According to ML-r2SCAN, Hf3ON2 (space group Immm) has a transverse wave speed cT of 3.1 km/s.
According to ML-r2SCAN, Pt₂Ca (space group Fd3̄m, No. 227) has a transverse wave speed cT of 2.3 km/s.
According to ML-r2SCAN, Sn₂Au₄Ca₃ (space group C2/m, No. 12) has a transverse wave speed cT of 1.7 km/s.
According to ML-r²SCAN+rVV10, Sc₆Fr₂TeS₉ (space group C2/m, No. 12) has a transverse wave speed cT of 2.7 km/s.
According to ML-r2SCAN, GaY₆S₅ (space group C2/m, No. 12) has a transverse wave speed cT of 3.4 km/s.
At the ML-r²SCAN+rVV10 level, RbAlSn6Sb8 (space group P6/mmm) shows a transverse wave speed cT of 1.6 km/s.
At the ML-r2SCAN level, GaTlMg₆ (space group I4/mmm, No. 139) shows a transverse wave speed cT of 2.0 km/s.
At the ML-r2SCAN level, CaAg2ZnF6 (space group P21/c) shows a transverse wave speed cT of 2.0 km/s.
At the ML-r2SCAN level, WPt2Ge3 (space group Pmc21) shows a transverse wave speed cT of 2.4 km/s.
According to ML-r2SCAN, Y₃Co₂Ge₆Au₂ (space group Pm, No. 6) has a transverse wave speed cT of 2.2 km/s.
At the ML-r2SCAN level, Ti₈CH₇ (space group Fm3̄m, No. 225) shows a transverse wave speed cT of 3.8 km/s.
According to ML-r2SCAN, HfZr18Zn6Pt4 (space group I-4m2) has a transverse wave speed cT of 2.2 km/s.